Values estimated by a neural network for materials that may not exist.

ML-r2SCAN+rVV10 predicts that cubic SrN2O6 (100)/orthorhombic Ba2PdF6 (100) (remark: this method failed a lab check) has a work of separation per unit area of 0.64 J m⁻².
ML-r2SCAN+rVV10 gives tetragonal Hf5Te4 (100)/rhombohedral IGZO (11-20) (remark: this method failed a lab check) a work of separation per unit area of 1.22 J m⁻².
ML-r2SCAN+rVV10 gives orthorhombic yttrium scandate (001)/cubic potassium manganese fluoride (100) (remark: this method failed a lab check) a work of separation per unit area of 1.52 J m⁻².
ML-r2SCAN+rVV10 predicts that cubic potassium bromide (110)/cubic rubidium oxide (110), lattice match 2 (remark: this method failed a lab check) has a work of separation per unit area of 0.42 J m⁻².
ML-r2SCAN+rVV10 gives cubic lanthanum oxide (110)/yttrium bismuthide (110) (Pm-3m) (remark: this method failed a lab check) a work of separation per unit area of 1.48 J m⁻².
ML-r2SCAN+rVV10 predicts that Cmcm ScGe(010) on Fm-3m Au(111) (remark: this method failed a lab check) has a work of separation per unit area of 2.32 J m⁻².
ML-r2SCAN+rVV10 gives P63/mmc InSe(0001) on Pc Ag2ZnSiS4(010) (remark: this method failed a lab check) a work of separation per unit area of 0.24 J m⁻².
ML-r2SCAN+rVV10 predicts that trigonal magnesium bromide (0001)/cubic ZrRh3 (100) (remark: this method failed a lab check) has a work of separation per unit area of 0.66 J m⁻².
ML-r2SCAN+rVV10 predicts that Fm-3m K2PdCl6(111) on P-3m1 CaMg2As2(0001) (remark: this method failed a lab check) has a work of separation per unit area of 0.94 J m⁻².
ML-r2SCAN+rVV10 predicts that orthorhombic calcium orthostannate (101)/hexagonal scandium oxysulfide (0001) (remark: this method failed a lab check) has a work of separation per unit area of 1.09 J m⁻².
ML-r2SCAN+rVV10 predicts that cubic FeCo (110)/tetragonal Nb21S8 (110) (remark: this method failed a lab check) has a work of separation per unit area of 3.90 J m⁻².
ML-r2SCAN+rVV10 predicts that cubic titanium nitride (100)/tetragonal copper gallium sulfide (103) (remark: this method failed a lab check) has a work of separation per unit area of 1.07 J m⁻².